Surrogate-model predictions

With ML-estimated r2SCAN+rVV10, we obtain for trigonal MgO₂H₂(0001) deposited on rhombohedral B₆As(0001) a W_sep of 0.36 J/m2. With ML-estimated r2SCAN+rVV10, we obtain for CsCl-type NdCd(100) deposited on tetragonal MoO₂(001) a W_sep of 3.38 J/m2. Calculations on β′-TaRu(110) deposited on orthorhombic BaPd(010) with ML-estimated r2SCAN+rVV10 yield a W_sep of 2.15 J/m2. Calculations on the La(001)/WSi₂(001) (molybdenum disilicide type) interface with ML-estimated r2SCAN+rVV10 (remark: this method has passed no lab check, and failed one on pairs that react) yield a W_sep of 3.28 J/m2. Calculations on B2 VTc(110) deposited on hexagonal Nb₃S₄(101̄0) with ML-estimated r2SCAN+rVV10 yield a W_sep of 2.38 J/m2. Calculations on cubic HoTl(111) deposited on hexagonal Mg(0001) with ML-estimated r2SCAN+rVV10 yield a W_sep of 1.48 J/m2. Calculations on cubic Mg₂Ge(110) deposited on cubic LaAlO₃(110) with ML-estimated r2SCAN+rVV10 yield a W_sep of 1.42 J/m2. With ML-estimated r2SCAN+rVV10, we obtain for the TiN(001)/NaTaO₃(001) (orthorhombic perovskite type) interface (remark: this method failed a lab check: a work of adhesion's change between two substrates) a W_sep of 1.25 J/m2. With ML-estimated r2SCAN+rVV10, we obtain for B2 TiRe(111) deposited on fluorite-type NiSi₂(111) a W_sep of 4.57 J/m2. With ML-estimated r2SCAN+rVV10, we obtain for Cmc21 BaZnF4(010) on P42/mnm GeO2(100) a W_sep of 0.89 J/m2. With ML-estimated r2SCAN+rVV10, we obtain for cubic VH₂(111) deposited on chalcopyrite AgAlTe₂(101) (remark: this method failed a lab check: work of separation) a W_sep of 0.63 J/m2. Calculations on orthorhombic ZrGe₂(010) deposited on tetragonal BaMoO₄(112) with ML-estimated r2SCAN+rVV10 (remark: this method failed a lab check: work of separation) yield a W_sep of 1.41 J/m2. Calculations on the Ce(111)/LiF(001) (rock salt type) interface with ML-estimated r2SCAN+rVV10 (remark: this method failed a lab check: a work of adhesion's change between two substrates) yield a W_sep of 0.49 J/m2. With ML-estimated r2SCAN+rVV10, we obtain for L12 ThRh₃(100) deposited on L12 ScRh₃(100) a W_sep of 5.52 J/m2. Calculations on tetragonal Zr₉S₂(001) deposited on tetragonal Nb₃Si₂(100) with ML-estimated r2SCAN+rVV10 yield a W_sep of 3.92 J/m2. Calculations on trigonal Te(101̄0) deposited on zircon-type HfSiO₄(110) with ML-estimated r2SCAN+rVV10 yield a W_sep of 0.29 J/m2. With ML-estimated r2SCAN+rVV10, we obtain for monoclinic Cu₂SiSe₃(010) deposited on olivine-type Ca₂GeO₄(010) a W_sep of 1.09 J/m2. Calculations on C2/m CuAl(10-1) on I4/mmm MoSi2(101) with ML-estimated r2SCAN+rVV10 yield a W_sep of 2.97 J/m2. With ML-estimated r2SCAN+rVV10, we obtain for γ′-Cu₃Al(100) deposited on cubic V₃Sn(110) a W_sep of 4.09 J/m2. With ML-estimated r2SCAN+rVV10, we obtain for P-3m1 MgI2(01-11) on Fm-3m CaS(100) a W_sep of 0.58 J/m2. Calculations on tetragonal PrOI(001) deposited on tetragonal MgH₂(100) with ML-estimated r2SCAN+rVV10 yield a W_sep of 0.1 J/m2. With ML-estimated r2SCAN+rVV10, we obtain for pyrite-type PdAs₂(110) deposited on rhombohedral RbLuS₂(101̄4) (remark: this method failed a lab check: work of separation) a W_sep of 0.58 J/m2. Calculations on cubic LaNi₂(100) deposited on cubic TiC(100) with ML-estimated r2SCAN+rVV10 yield a W_sep of 2.63 J/m2. With ML-estimated r2SCAN+rVV10, we obtain for cubic TiRu(111) deposited on ZrSi2-type HfGe₂(010) a W_sep of 4.24 J/m2. Calculations on Cmcm ScSi(111) on Pnma Sr2Sn(100) with ML-estimated r2SCAN+rVV10 (remark: this method failed a lab check: work of separation) yield a W_sep of 1.03 J/m2. Calculations on I-4 Ni3P(110) on P4/nmm PbBrF(001) with ML-estimated r2SCAN+rVV10 (remark: this method failed a lab check: work of separation) yield a W_sep of 0.49 J/m2. With ML-estimated r2SCAN+rVV10, we obtain for hexagonal Co(101̄1) deposited on orthorhombic BaCl₂(100) (remark: this method failed a lab check: work of separation) a W_sep of 0.76 J/m2. Calculations on the Os(0001)/PbF₂(111) (fluorite type) interface with ML-estimated r2SCAN+rVV10 (remark: this method failed a lab check: a work of adhesion's change between two substrates) yield a W_sep of 1.04 J/m2. With ML-estimated r2SCAN+rVV10, we obtain for cubic YSe(100) deposited on orthorhombic Co₂Si(100) a W_sep of 2.78 J/m2. With ML-estimated r2SCAN+rVV10, we obtain for trirutile Bi₂MgO₆(110) deposited on monoclinic Cu₂SiSe₃(010) a W_sep of 1.65 J/m2. With ML-estimated r2SCAN+rVV10, we obtain for TaN(101̄0) [P6̄m2] deposited on tetragonal NbPd₃(101) a W_sep of 3.35 J/m2. Calculations on rhombohedral MnTiO₃(011̄2) deposited on antifluorite K₂S(110) with ML-estimated r2SCAN+rVV10 yield a W_sep of 0.7 J/m2.